Values estimated by a neural network for materials that may not exist (not first-principles results).

| formula | space group | theory | electron effective mass m* [m_0] |
|---|---|---|---|
| CdInPTe | Cmc21 | ML-r²SCAN+rVV10 | 0.083 |
| ZrCr7O12 | Fmm2 | ML-r²SCAN+U | 4.1 |